Neural-network predictions for materials that may not exist (not first-principles results).

Au₃Sc₂Li in No. 123 was studied in ML-r2SCAN, from the Fermi surface, where its average Drude plasma frequency equals 5.42 eV.

Within ML-DFT-r2SCAN, NaBi(CO3)2 in R-3 is found to have a total (electronic + ionic) dielectric constant of 14.1.